# Learned estimates of DFT results for possibly hypothetical materials

1. HgBeSe2 (I-42d), (110) surface, from the bulk band edges: ML-r2SCAN meta-GGA E_vac − E_VBM 5.78 eV
2. CrMg3N4 (Pmn2_1), (110) surface, from the bulk band edges: ML-HSE06 hybrid DFT E_vac − E_VBM 4.87 eV
3. RuS3O9 (Cc), (010) surface, from the bulk band edges: ML-r2SCAN meta-GGA E_vac − E_VBM 7.01 eV
4. Bi(TeO3)I (P21/c), (10-1) surface, from the bulk band edges: ML-r2SCAN+rVV10 E_vac − E_VBM 6.25 eV